## LaAsO (P4/nmm, tetragonal)
ML-r2SCAN meta-GGA results
remark: without LO-TO splitting
highest Γ-point phonon frequency: 410 cm^-1